{"formula": "Li4In3GaSi2S12", "sg": "Fdd2", "xc": "ML-DFT-HSE06", "predicted band gap [eV]": 3.53}
{"formula": "Ca3Be2GaCuC3S5", "sg": "I-42m, tetragonal", "xc": "ML-DFT-HSE06", "predicted band gap [eV]": 1.87}
{"formula": "AuSiSe", "sg": "Pca21, orthorhombic", "xc": "ML-DFT-HSE06", "predicted band gap [eV]": 0.00}
{"formula": "Ti3MnCr9Ni2", "sg": "P4/m, tetragonal", "xc": "ML-DFT-HSE06", "predicted band gap [eV]": 0.00}